Surrogate-model predictions

Within estimated r²SCAN+rVV10, Pm-3m MgAu(110) on P4/mmm CuAu(101) is found to have a work of separation (WoS) of 2.29 J m-2.

a film of CoSi2 (110) on GaS (0001) was studied in estimated r²SCAN+rVV10 (remark: this method failed a lab check: work of separation), where its work of separation (WoS) equals 0.4 J m-2.